All values below are estimates from a machine-learned model of what the named method would give, not calculations or measurements. Some random noise has been added.

For Br substituting for Si in the first coordination shell of Cd at a site normally held by Ge in SiGe (F-43m), we find the ML-predicted HSE06 pair binding strength (energy by which the neutral pair lies below its separate neutral constituents) to be 3.1 eV.
For an interstitial Co atom at the interface that SiGe(001) forms with NbSi2 (CrSi2 type) (remark: an idealized interface), the ML-predicted r2SCAN segregation energy (minimum dopant energy over interface sites minus its energy within the semiconductor) is -3.2 eV.
We consider a pair of adjacent defects in Si2N2O comprising substitutional Sn on the Si site and a single Sb atom replacing O, for which the ML-predicted HSE06 binding energy (neutral pair relative to its separate neutral parts, positive if bound) is 0.23 eV.
The entry for an interstitial H atom at the interface that Si(001) forms with BaSi6 (relaxed from COD 8103027) (remark: an idealized interface) records the ML-predicted r2SCAN segregation energy (best interface site versus semiconductor bulk, negative values favour pile-up) as -1.28 eV.
Evaluating the segregation energy (negative when the best interface site is more stable than a site inside the semiconductor) for the SrSi/SiGe(110) heterointerface hosting an extra F atom between lattice sites (remark: an idealized interface) with ML-predicted r2SCAN gives -1.5 eV.
For a vacancy on the W sublattice and an extra Ag atom between lattice sites side by side in WSe2 (P63/mmc), the pair binding energy (energy of the isolated neutral defects minus that of the neutral pair) expected from ML-predicted HSE06 is 2.5 eV.
The ML-predicted r2SCAN result for the bulk-to-interface transfer energy (dopant energy at the best interface site minus that in the semiconductor) of substitutional Se at the plane of contact between Ni3Ge (Cu3Au type) and Si(001) (remark: an idealized interface) is -1.7 eV.
The ML-predicted HSE06 data give the pair binding energy (neutral charge states, negative if unbound) for the first-neighbour pair formed by the Cr_i defect and substitutional La on the Zr site in ZrO2 (P21/c) as about 5.05 eV.
For the incremental interstitial binding energy of Si containing the C interstitial attached to a vacancy decorated with three Be on adjacent substitutional sites (remark: all defects neutral), ML-predicted HSE06 yields about 3.63 eV.
Method: ML-predicted HSE06; property: pair binding strength (energy by which the neutral pair lies below its separate neutral constituents); structure: the first-neighbour pair formed by a single Co interstitial and an interstitial F atom in bixbyite In2O3; value: 3.4 eV.
The ML-predicted r2SCAN+rVV10 relaxed work of separation for ε-TaN-type TaN(10-11) coated with Sb(0001), with 2.7e14 atoms/cm² of Si at the boundary (remark: this method has passed no lab check, and failed one on pairs that react) is 1.0 J/m².
If you need the interface segregation energy (lowest-energy interface site minus semiconductor bulk site) for Sn occupying one Si site at the interface between Ga and Si(001) (remark: an idealized interface), ML-predicted r2SCAN gives about -0.5 eV.
Result for Bi on the Si sublattice at the plane of contact between Pt3Sn (relaxed from COD 1523555) and Si(001) (remark: an idealized interface), ML-predicted r2SCAN level, bulk-to-interface segregation energy: -1.8 eV.
Using ML-predicted r2SCAN, we find that the segregation energy (minimum dopant energy over interface sites minus its energy within the semiconductor) for the Nb3Rh/Si(001) interface with N at an interstitial site (remark: an idealized interface) is -2.13 eV.
This section concerns Na at an interstitial site at the interface between NbGe2 and Si(001) (remark: an idealized interface), whose segregation energy per atom (most stable interface position minus a position inside the semiconductor) in ML-predicted r2SCAN is -1.91 eV.
Going by ML-predicted HSE06, the pairwise binding energy for a single Ca atom replacing Ge immediately neighbouring interstitial W in germanium (remark: all defects neutral) should be about 2.1 eV.
